At the ML-r2SCAN+rVV10 level, Fm-3m Al(100) on R-3 MgPdF6(01-12) (remark: this method failed a lab check) shows a work of separation per unit area of 5.71 J/m^2.
At the ML-r2SCAN+rVV10 level, hexagonal Cd(10-10) with a cubic ZrIr3(110) overlayer (remark: this method failed a lab check) shows a work of separation per unit area of 3.41 J/m^2.
At the ML-r2SCAN+rVV10 level, monoclinic LaTaO4(001) with a tetragonal CuGaTe2(110) overlayer, coincidence cell 2 (remark: this method failed a lab check) shows a work of separation per unit area of 0.63 J/m^2.
At the ML-r2SCAN+rVV10 level, cubic ScS(100) with a C15 PrMg2(100) overlayer (remark: this method failed a lab check) shows a work of separation per unit area of 1.17 J/m^2.
According to ML-r2SCAN+rVV10, orthorhombic Bi2GeO5(100) with a cubic ZrRh3(100) overlayer (remark: this method failed a lab check) has a work of separation per unit area of 2.98 J/m^2.
At the ML-r2SCAN+rVV10 level, F-43m CdTe(100) on P4/mmm FePt(001) (remark: this method failed a lab check) shows a work of separation per unit area of 2.19 J/m^2.
According to ML-r2SCAN+rVV10, orthorhombic SrZrO3(010) with a tetragonal Cu2ZnSiTe4(103) overlayer (remark: this method failed a lab check) has a work of separation per unit area of 0.75 J/m^2.
According to ML-r2SCAN+rVV10, Fd-3m LaPt2(111) on P63mc CuI(0001)A (remark: this method failed a lab check) has a work of separation per unit area of 1.72 J/m^2.
According to ML-r2SCAN+rVV10, monoclinic As2Te3(100) with an orthorhombic PtSi(100) overlayer (remark: this method failed a lab check) has a work of separation per unit area of 1.03 J/m^2.
At the ML-r2SCAN+rVV10 level, tetragonal BaAu2O4(100) with a rhombohedral PdCoO2(01-12) overlayer (remark: this method failed a lab check) shows a work of separation per unit area of 1.81 J/m^2.
At the ML-r2SCAN+rVV10 level, hexagonal Ru(0001) with a bcc Nb(100) overlayer (remark: this method failed a lab check) shows a work of separation per unit area of 4.65 J/m^2.
At the ML-r2SCAN+rVV10 level, Fm-3m Au(100) on P42/mnm GeO2(110) (remark: this method failed a lab check) shows a work of separation per unit area of 0.84 J/m^2.
According to ML-r2SCAN+rVV10, Pnma YCuS2(100) on Cmcm Gd3NbO7(010) (remark: this method failed a lab check) has a work of separation per unit area of 1.14 J/m^2.
At the ML-r2SCAN+rVV10 level, antifluorite K2Te(110) with a tetragonal TaAs(001) overlayer (remark: this method failed a lab check) shows a work of separation per unit area of 1.14 J/m^2.
According to ML-r2SCAN+rVV10, P21/m MoTe2(001) on Pm-3m Mg3NF3(100) (remark: this method failed a lab check) has a work of separation per unit area of 0.42 J/m^2.
At the ML-r2SCAN+rVV10 level, P63/mcm Ti5Si3(10-11) on P42/mmc PtS(101) (remark: this method failed a lab check) shows a work of separation per unit area of 3.33 J/m^2.
According to ML-r2SCAN+rVV10, I-42d AgAlS2(101) on P-4m2 InGaP2(100) [zincblende (110)], fit 3 (remark: this method failed a lab check) has a work of separation per unit area of 0.79 J/m^2.
According to ML-r2SCAN+rVV10, monoclinic HfO2(10-1) with a B2 HoMg(100) overlayer (remark: this method failed a lab check) has a work of separation per unit area of 2.12 J/m^2.
At the ML-r2SCAN+rVV10 level, Fd-3m Mg2GeO4(111) on F-43m AlP(100), fit 2 (remark: this method failed a lab check) shows a work of separation per unit area of 3.09 J/m^2.
At the ML-r2SCAN+rVV10 level, Pm-3m LiTl(110) on Pm-3m Sr3SnO(111) (remark: this method failed a lab check) shows a work of separation per unit area of 1.45 J/m^2.
At the ML-r2SCAN+rVV10 level, Zn2GeO4(001) (Imma) [spinel (100)] with a monoclinic HfO2(111) overlayer (remark: this method failed a lab check) shows a work of separation per unit area of 1.76 J/m^2.
At the ML-r2SCAN+rVV10 level, monoclinic Pb2O3(100) with a tetragonal CuBSe2(110) overlayer (remark: this method failed a lab check) shows a work of separation per unit area of 0.64 J/m^2.
At the ML-r2SCAN+rVV10 level, I4/mcm TiSb2(112) on F-43m ZnTe(110) (remark: this method failed a lab check) shows a work of separation per unit area of 0.65 J/m^2.
At the ML-r2SCAN+rVV10 level, Im-3m Li(110) on Pm-3m HfIr3(110) (remark: this method failed a lab check) shows a work of separation per unit area of 3.23 J/m^2.
According to ML-r2SCAN+rVV10, cubic TiIr3(100) with an orthorhombic BaZnF4(010) overlayer (remark: this method failed a lab check) has a work of separation per unit area of 1.16 J/m^2.
At the ML-r2SCAN+rVV10 level, P4/nmm LaOCl(001) on F-43m ZnSe(110) (remark: this method failed a lab check) shows a work of separation per unit area of 0.24 J/m^2.
At the ML-r2SCAN+rVV10 level, hexagonal MoTe2(0001) with an α-V2C(010) overlayer (remark: this method failed a lab check) shows a work of separation per unit area of 1.36 J/m^2.
According to ML-r2SCAN+rVV10, cubic SrTiO3(100) with a rhombohedral TlBiS2(01-12) overlayer (remark: this method failed a lab check) has a work of separation per unit area of 0.78 J/m^2.
At the ML-r2SCAN+rVV10 level, rhombohedral NaInS2(10-14) with a tetragonal TeO2(101) overlayer (remark: this method failed a lab check) shows a work of separation per unit area of 0.52 J/m^2.
According to ML-r2SCAN+rVV10, Pmn21 Cu2MgSiS4(110) on Fm-3m PbS(100) (remark: this method failed a lab check) has a work of separation per unit area of 0.44 J/m^2.
According to ML-r2SCAN+rVV10, cubic C(111) with a cubic CaSe(100) overlayer, coincidence cell 4 (remark: this method failed a lab check) has a work of separation per unit area of 1.65 J/m^2.
At the ML-r2SCAN+rVV10 level, α-AlAsO4(0001) with a monoclinic Nb6C5(021) overlayer (remark: this method failed a lab check) shows a work of separation per unit area of 2.46 J/m^2.